ML-DFT-r2SCAN predicts that Y2O2(O2) (C2/m) has a hole polaron effective mass of 6 m_e.
ML-DFT-r2SCAN predicts that ordered LiAl₀.₅In₂.₅SnAu (P4̄m2) has a D(E_F) of 0.25 per eV per atom.
ML-DFT-r2SCAN predicts that K₆Y₃GaSn₂Te₁₂ (P6₂22) has a highest polar LO phonon frequency of 203 cm⁻¹.
ML-DFT-r2SCAN predicts that Gd₂Y₄Sb₂Pt (Pm) has an A^U of 0.4.